Estimated by a model fitted to DFT

estimated r2SCAN+rVV10 run on antimony(0001) bonded to vanadium nitride (001) (rock salt type) (remark: this method has passed no lab check, and failed one on pairs that react) finished: ideal work of separation = 0.8 J/m2
estimated r2SCAN+rVV10 run on CoGa(110) with a thulium(0001) overlayer finished: ideal work of separation = 3.5 J/m2